Output of a DFT surrogate (not simulated directly).

Crystal; Space group; Case; Theory; Work function [eV]
(101̄4) Ba₃AgPdO₆ surface; R3̄c; -; ML-r²SCAN; 3.7
YMg2Sn2; P4/nmm; (102) surface; ML-r²SCAN; 3.8
(100) Mo₅Al₄B₂₀ surface; Cmmm; -; ML-PBEsol; 4.8
(201) Rh₂Au₅Al surface; Pbam; -; ML-r²SCAN; 5.1
(001) SbTePSe₆ surface; P2/m; -; ML-r2SCAN+rVV10; 5.3
(210) InBi surface; Fm3̄m; -; ML-r²SCAN; 4.2
(210) Sc₆AlB₇Sb₂ surface; Pm3̄m; -; ML-r²SCAN; 3.7
(011̄1) Sc₄Pb₂CN₂ surface; P3̄m1; -; ML-PBEsol; 3.5
(201̄) Ir₃Rh₄ surface; C2/m; -; ML-r²SCAN; 5.1
(021) NbVHN surface; P1̄; -; ML-r²SCAN; 3.8
(111) ZrTaNb₃ surface; Cmcm; -; ML-r²SCAN; 3.8
(111) Mg₂TiVC surface; P4/mmm; -; ML-r²SCAN; 4.0
(101̄1) WY₃ surface; R3̄m; -; ML-PBEsol; 3.0
Ta4VS8; P63/mmc; (0001) surface; ML-r²SCAN; 4.0
Na2CrN2; Ibam; (130) surface; ML-r²SCAN; 2.2
(103) Sc₃Ca₂Se surface; Immm; -; ML-PBEsol; 3.1